According to ML-HSE06 + spin-orbit coupling, the interface of Al0.375Ga0.625P0.6875Sb0.3125 with Zn0.8125Cd0.1875Se, (001) orientation, at the in-plane lattice constant of GaAs (remark: this method failed a lab check) has a barrier height for holes going from Al0.375Ga0.625P0.6875Sb0.3125 to Zn0.8125Cd0.1875Se of 0.93 eV.
According to ML-r²SCAN, Pt3Ba on amorphous HfO2 with 2 O/nm² between them (remark: a learned potential made the glass; this method failed a lab check) has an effective gate work function φ_m,eff of 4.27 eV.
According to ML-r²SCAN, Te3PtAl3Ge [P21/c] has an E_f of -0.51 eV per atom.
At the ML-r²SCAN level, monoclinic Cd2As3I [C2/c] (remark: without LO-TO splitting) shows a top zone-centre optical mode of 267 1/cm.
According to ML-r2SCAN+rVV10, Pd3Tl12O4N10 [I-42m] has a predicted bandgap energy of 0.00 eV.
According to ML-HSE06 + spin-orbit coupling, CdTe/GaSb on ZnTe(001) (remark: this method failed a lab check) has a barrier height for holes going from CdTe to GaSb of -0.53 eV.
At the ML-r2SCAN+rVV10 level, triclinic Mg2In2GaHgBi3Te12 [P-1] shows a B_0 of 26.4 GPa.
At the ML-r2SCAN+rVV10 level, hexagonal CsScTe2 (cesium scandium telluride) [P6_3/mmc] shows a predicted bandgap energy of 1.11 eV.
At the ML-r²SCAN level, a neutral titanium monovacancy (v_{Ti}) in orthorhombic intermetallic TiV4Ir5 [Pmma] (titanium-rich environment) shows a formation enthalpy of 3.44 eV.
According to ML-r2SCAN with hybrid band edges, InGaAs2 with an a-Ba0.6Al0.4O1.2 overlayer (remark: a learned potential made the glass; this method failed a lab check) has a conduction-edge offset (Ba0.6Al0.4O1.2 relative to InGaAs2) of 2.53 eV.
At the ML-r2SCAN+U and HSE06 level, rhombohedral Mn3CrO6 (manganese chromium oxide) [R-3] shows a high-frequency dielectric constant of 6.05.
According to ML-r²SCAN, a dilute Ba dopant in hexagonal Hf [P6_3/mmc] has a solution energy E_sol (elemental solute reference) of 3.07 eV.
At the ML-r²SCAN level, a-Zr74Fe26 (at.%) (remark: a learned potential made the glass; the modulus is about 15% above a fully relaxed glass's) shows a Young's modulus (Y) of 67 GPa.
At the ML-r2SCAN+U and HSE06 level, orthorhombic RbCrF3·2H2O [Pcca] shows a high-frequency dielectric constant of 2.15.
At the ML-GW (G0W0@r2SCAN) level, hexagonal Mg4HfN4 (magnesium hafnium nitride) [P6_3/m] shows a predicted bandgap energy of 3.03 eV.
At the ML-r2SCAN+U level, triclinic Al4OF11 [P-1] shows a m_h* of 19.3 mₑ.
At the ML-r²SCAN level, a monoclinic ordered Ti2Si1.25Ge3.75Pd3(510) slab [C2/m] shows a WF of 4.61 eV.
At the ML-r²SCAN level, amorphous Hf28Ge22Se50 (remark: a learned potential made the glass) shows a static dielectric constant of 18.6.
At the ML-r2SCAN+rVV10 level, bilayer V2AgSe4 (remark: this method failed a lab check) shows a reversible work of separation per unit interface area of 0.422 J/m².
At the ML-r²SCAN level, melt-quenched amorphous SiO2–TiO2 (70 mol% SiO2, 30 mol% TiO2) (remark: a learned potential made the glass) shows a predicted electronic gap counting tail states of 3.52 eV.
At the ML-r2SCAN+rVV10 level, a neutral sulfur monovacancy (V_{S}) in monoclinic Zr3SbTe7S6 [P2_1/m] (sulfur-rich environment) shows a formation enthalpy of 1.89 eV.
According to ML-r²SCAN, rhombohedral CoRhPo6 [R-3] has a plasma frequency of 2.85 eV.
At the ML-r²SCAN level, the (10-12) face of hexagonal Zn5Si3 (zinc silicide) [P6_3/mcm] shows a γ_surf of 0.56 J/m².
According to ML-r²SCAN, hexagonal Y3NiAlS7 (yttrium nickel aluminum sulfide) [P6_3] has a m_h* of 2.72 mₑ.